# Neural-network predictions for materials that may not exist

Crystal & Symmetry & Functional & Mass-specific isochoric heat capacity at 298 K [J/(g K)] \\
\hline
K4Ag2Sn3S9 & P-1 & ML-DFT-r2SCAN & 0.41 \\
RhSbTe & P213 & ML-DFT-r2SCAN & 0.20 \\
In$_2$BN$_3$O$_{12}$ & P6$_3$/m & ML-DFT-r2SCAN & 0.57 \\
LiCu$_5$As$_2$S$_8$ & Pm & ML-DFT-r2SCAN & 0.49 \\
LuMn(SeO3)2Br & P-1 & ML-r2SCAN+U & 0.39 \\
Tl$_3$CeSc$_2$S$_6$ & P1 & ML-r2SCAN+rVV10 & 0.27 \\
In6TeO12 & R-3 & ML-DFT-r2SCAN & 0.36 \\
NbF$_5$ (niobium pentafluoride) & Pnma & ML-r2SCAN+rVV10 & 0.65 \\
SrYLiSe3 & P21/m & ML-r2SCAN+rVV10 & 0.33 \\
Ra2CuZnO2Se2 & P3m1 & ML-DFT-r2SCAN & 0.24 \\
Nb$_2$AgTe$_{12}$C & Pmc2$_1$ & ML-DFT-r2SCAN & 0.21 \\
CaSr$_5$Te$_6$ & C2/m & ML-r2SCAN+rVV10 & 0.23 \\
Ba$_2$Ta$_3$SbO$_{12}$ & I-4m2 & ML-r2SCAN+U & 0.31 \\
Li$_2$AgBi & I4/m & ML-DFT-r2SCAN & 0.28 \\
AgAuGa2Se4 & P-6m2 & ML-DFT-r2SCAN & 0.25 \\
CoNi$_5$Sn$_2$ & Amm2 & ML-DFT-r2SCAN & 0.32 \\
BaGeOF4 & Pbcm & ML-DFT-r2SCAN & 0.47 \\
RbHg$_2$F$_8$ & P-1 & ML-DFT-r2SCAN & 0.39 \\
ScTi2C3 & Immm & ML-DFT-r2SCAN & 0.62 \\
Na2SiSe4 & C2/m & ML-r2SCAN+rVV10 & 0.42 \\
LuF3 & Cmcm & ML-DFT-r2SCAN & 0.38 \\
BaTi(PS$_4$)$_2$ & P-3 & ML-r2SCAN+U & 0.52 \\
SrHfGe2O7 & C2 & ML-DFT-r2SCAN & 0.39 \\
CrNbF$_6$ & R-3 & ML-r2SCAN+U & 0.65 \\
Rb$_2$Se$_2$ & P-62m & ML-r2SCAN+rVV10 & 0.30 \\
Al$_5$C$_3$P & P6$_3$/mmc & ML-DFT-r2SCAN & 0.80 \\
Zr(SeO$_3$)$_2$ (zirconium selenite) & Pa-3 & ML-r2SCAN+rVV10 & 0.49 \\
SrGa$_2$Sb$_2$O$_7$ & R32 & ML-DFT-r2SCAN & 0.40 \\
SnNi(SO$_3$)$_2$ & C2/c & ML-r2SCAN+U & 0.53 \\
GaSiPo2B6S11 & P-6m2 & ML-r2SCAN+rVV10 & 0.41 \\
TcCl$_4$ (technetium tetrachloride) & Cmmm & ML-r2SCAN+rVV10 & 0.48 \\
SrZn$_4$(PO$_4$)$_3$F & P-1 & ML-DFT-r2SCAN & 0.56 \\